formula	symmetry	case	theory	remark	result
monoclinic TlNaSc$_{2}$Te$_{4}$(110) slab	C2/m	-	ML-r²SCAN	-	IP 4.68 eV
orthorhombic Tb$_{3}$Ga$_{5}$	Pnma	-	ML-r²SCAN	-	formation energy per atom -0.74 eV atom⁻¹
rhombohedral Ag$_{3}$CrS$_{3}$	R3c	-	ML-r²SCAN+rVV10	without LO-TO splitting	top zone-centre optical mode 384 cm^-1
amorphous 43.8Al$_{2}$O$_{3}$-21.5Y$_{2}$O$_{3}$-34.7SiO$_{2}$ (mol%)	-	-	ML-r²SCAN	a learned potential made the glass	static relative permittivity 9.8
hexagonal ordered Ge$_{0.125}$Si$_{0.875}$C(21$\bar{3}$0) slab	P6$_{3}$mc	-	ML-r²SCAN	-	adsorption energy E$_{ads}$ of O at the r2SCAN level -0.02 eV
TiSi$_{2}$(001) (C54 structure)/Hf(0001) interface	-	-	ML-r²SCAN+rVV10	this method failed a lab check	work of separation 4.08 J m⁻²
Cs4Pu6Te3S9	P21/m	temperature: 300	ML-r²SCAN+rVV10	-	Tr(κ$_{L}$)/3 of the isotopically pure material at 300 K (BTE, r2SCAN functional) 1.06 W m-1 K-1
rhombohedral CdGa$_{4}$Sb$_{4}$Te	R3m	-	ML-r²SCAN	-	shear modulus 29.2 GPa
trigonal Ga$_{7}$Co$_{2}$Si$_{7}$Ag$_{3}$W$_{2}$	P3m1	-	ML-r²SCAN	-	formation energy per atom -0.07 eV atom⁻¹
GaAs$_{0.875}$P$_{0.125}$/Al$_{0.5}$Ga$_{0.5}$P$_{0.625}$Sb$_{0.375}$ heterojunction, strained to GaAs (110)	-	-	ML-HSE06 + SOC	this method failed a lab check	conduction-band offset (Al$_{0.5}$Ga$_{0.5}$P$_{0.625}$Sb$_{0.375}$ minus GaAs$_{0.875}$P$_{0.125}$) 0.05 eV
amorphous As36Ge8Te47Se9	-	-	ML-r²SCAN+D3	a learned potential made the glass	estimated E$_{g}$ (without band tails) 1.10 eV
monoclinic Ba$_{2}$TiSe$_{4}$	P2$_{1}$/m	-	ML-r²SCAN+rVV10	-	hole eff. mass 1.10 m_e